The tabulated ML-estimated specific resistance of Gd0.2La0.8Ni1.7P2 is 90 microhm-centimetres.

Furthermore, Li2MnSi exhibits an ML-estimated room-temperature resistivity of 340 μΩ·cm.